Estimates for ideal, clean interfaces

formula	theory	remark	W_sep [J m⁻²]
Pm-3m LaPd3(110) on I4/mmm In(101)	estimated r²SCAN+rVV10	-	2.76
Cu (110) (Fm-3m) covered by Ag (110) (Fm-3m)	estimated r²SCAN+rVV10	-	2.36
HfSi (001) (Pnma) covered by Zr3O (10-11) (R-3c)	estimated r²SCAN+rVV10	-	2.96
Cu2GeS3 (010) (Cc) covered by CuAl (10-1) (C2/m)	estimated r²SCAN+rVV10	this method failed a lab check: work of separation	1.47
P63/mcm Zr5Si3(10-10) on Fm-3m BaO(100)	estimated r²SCAN+rVV10	this method failed a lab check: work of separation	1.69
BaSnO3 (100) (Pm-3m) covered by SrP (10-10) (P-62m)	estimated r²SCAN+rVV10	-	2.1
film of Sc (0001) on KCl (110)	estimated r²SCAN+rVV10	this method failed a lab check: a work of adhesion's change between two substrates	0.72
TmIn3 (110) (Pm-3m) covered by Tb (10-11) (P63/mmc)	estimated r²SCAN+rVV10	-	2.52
P42/mnm Ti2N(111) on P63/mmc WSe2(0001)	estimated r²SCAN+rVV10	this method failed a lab check: work of separation	1.22
Cr(110) on SrO(110) (rock salt structure)	estimated r²SCAN+rVV10	this method failed a lab check: a work of adhesion's change between two substrates	1.8
Pm-3n Mo3Si(111) on Fm-3m K2Te(111)	estimated r²SCAN+rVV10	this method failed a lab check: work of separation	0.81
W (100) (Pm-3n) covered by Cu3Au (100) (Pm-3m)	estimated r²SCAN+rVV10	-	4.79
LaSn3 (110) (Pm-3m) covered by TaP (103) (I41md)	estimated r²SCAN+rVV10	-	1.56
PbTi3O7 (001) (P21/m) covered by CaPtO3 (010) (Cmcm)	estimated r²SCAN+rVV10	-	1.66
Ir (110) (Fm-3m) covered by WC (11-20) (P-6m2)	estimated r²SCAN+rVV10	-	5.84
film of Os (0001) on Mo2N (100)	estimated r²SCAN+rVV10	this method has passed no lab check, and failed one on pairs that react	4.39
Ga2Se3 (010) (Cc) covered by Pt2Si (112) (I4/mmm)	estimated r²SCAN+rVV10	this method failed a lab check: work of separation	1.28
Cu3Al (001) (Pmmn) covered by Pd3Te2 (110) (Cmcm)	estimated r²SCAN+rVV10	-	2.36
Pt2Ge3 (100) (Pnma) covered by Cu2SnTe3 (010) (Imm2)	estimated r²SCAN+rVV10	-	1.51
film of CuAu (101) on KCl (001)	estimated r²SCAN+rVV10	this method failed a lab check: a work of adhesion's change between two substrates	0.39
Fe2O3 (0001) (R-3c) covered by KHgF3 (100) (Pm-3m)	estimated r²SCAN+rVV10	-	1.69
Th (111) (Fm-3m) covered by ZrB2 (11-20) (P6/mmm)	estimated r²SCAN+rVV10	-	3.61
6H SiC (0001)B covered by Na3Sb (10-10) (P63/mmc)	estimated r²SCAN+rVV10	-	1.47
Ba3P2O8 (0001) (R-3m) covered by SrPd5 (0001) (P6/mmm)	estimated r²SCAN+rVV10	this method failed a lab check: work of separation	1.08